{"compound": "amorphous In₀.₃₉Si₀.₂₇Sn₀.₂₁Zn₀.₁₃O₁.₆₇₅", "method": "ML-r²SCAN+rVV10", "remark": "a learned potential made the glass", "average bond length [Å]": 2.000}
{"compound": "amorphous Te88Ga12 oxide", "method": "ML-r²SCAN+rVV10", "remark": "a learned potential made the glass", "average bond length [Å]": 1.951}
{"compound": "amorphous Co63B21Zr16", "method": "ML-r2SCAN", "remark": "a learned potential made the glass", "average bond length [Å]": 2.513}
{"compound": "amorphous Zr₀.₇₁N₀.₂₉", "method": "ML-r2SCAN", "remark": "a learned potential made the glass", "average bond length [Å]": 2.924}
{"compound": "amorphous Ge₀.₁₅N₀.₀₆Cl₀.₆₆H₀.₁₃ (mass density 2.744 g cm⁻³)", "method": "ML-r²SCAN+rVV10", "remark": "a learned potential made the glass", "average bond length [Å]": 2.081}
{"compound": "amorphous Si₀.₀₇Sb₀.₁₃Te₀.₄₈S₀.₃₂", "method": "ML-r²SCAN+rVV10", "remark": "a learned potential made the glass", "average bond length [Å]": 2.574}
{"compound": "amorphous B–C (40 at.% B and 60 at.% C, mass density 2.838 g cm⁻³)", "method": "ML-r²SCAN+rVV10", "remark": "a learned potential made the glass", "average bond length [Å]": 1.599}
{"compound": "amorphous Sb29Ag6Ge8Se57", "method": "ML-r²SCAN+rVV10", "remark": "a learned potential made the glass", "average bond length [Å]": 2.612}
{"compound": "amorphous Ni₀.₆₅Si₀.₁₃B₀.₂₂", "method": "ML-r2SCAN", "remark": "a learned potential made the glass", "average bond length [Å]": 2.366}
{"compound": "amorphous Sn76Ni24 oxide", "method": "ML-r²SCAN+rVV10", "remark": "a learned potential made the glass", "average bond length [Å]": 2.070}
{"compound": "amorphous HfLuSiOxNy (Hf:Lu:Si = 77:14:9, O:N = 50:50)", "method": "ML-r²SCAN+rVV10", "remark": "a learned potential made the glass", "average bond length [Å]": 2.129}
{"compound": "amorphous SiZrOxNy (Si:Zr = 61:39, O:N = 69:31)", "method": "ML-r²SCAN+rVV10", "remark": "a learned potential made the glass", "average bond length [Å]": 1.902}